Neural-network predictions for real and hypothetical materials (not simulated directly)

Formula  Symmetry  System  Functional  Phonon thermal conductivity of the isotopically pure crystal [W/mK]
Co2Hf2O7  Fd-3m, no. 227  at a temperature of 300 K  ML-r2SCAN+U  4.5